Rough figures, taken from calculations and perturbed at random.

Applied to the Al–In complex (Al(Sn)–In(Sn)) in rutile tin dioxide, approximate PBE0 gives the (-/2-) double acceptor level above the valence band as 1.62 eV.
The approximate hybrid DFT (HSE06) value of the barrier to long-range migration in three dimensions for Ru(i) migration in bixbyite yttrium oxide (1+ charge state, unpaired electrons: 1) (remark: If the spin changes on the way, to 3 unpaired electrons, the barrier in r2SCAN could be as low as 2.10 eV; If the spin changes on the way, to 3 unpaired electrons, the barrier in HSE06 could be as low as 2.14 eV) is about 2.30 eV.
Estimated conduction band offset ΔE_c (positive if lower in MgWO4) for PtO2(100) on a MgWO4(010) substrate (approximate r²SCAN+rVV10 with HSE06 band edges): about -0.84 eV.
With the approximate r²SCAN+rVV10 with HSE06 band edges functional, the conduction band offset ΔE_c (positive if lower in C) for Bi2GeO5(100) on a cubic C(100) substrate works out to about -2.09 eV.
For the metastable (-/2-) double acceptor level above the valence band of interstitial O in cubic Y2O3 (Ia-3), approximate hybrid DFT (HSE06) yields 1.47 eV.
Our approximate DFT (r2SCAN) estimate of the (0/-) acceptor level above the valence band for the Be–Be complex (Be(Si)–Be(Si)) in 4H-silicon carbide (No. 186) (remark: Be_Si–Be_Si(0) may not be converged; Be_Si–Be_Si can rearrange into a lower defect) is about 0.26 eV.
Our approximate r²SCAN+rVV10 with HSE06 band edges estimate of the conduction band offset ΔE_c (positive if lower in Sc2S3) for cubic HfO2(110) on a Sc2S3(001) substrate is 1.87 eV.
In this work, the per-defect segregation energy for a Σ = 5 (210) copper grain boundary modeled in a 2-fold cell with sulfur segregated to the tight substitutional site at the approximate r²SCAN (VASP, on a learned potential's structure, cutoff ev: 450, mesh ang: 32) level is about -0.75 eV.
Property: per-defect segregation energy; system: a (21-30) grain boundary in Ru, second form, with C in hole 1; approximate r²SCAN (Ansatz, on a learned potential's structure, grain ang: 15, mesh ang: 32, relaxed ang: 11) value: -1.17 eV.
The separation work that approximate r²SCAN+rVV10 assigns to Ca2SiO4(100) with a BeF2(10-10) overlayer is 1.76 J/m².
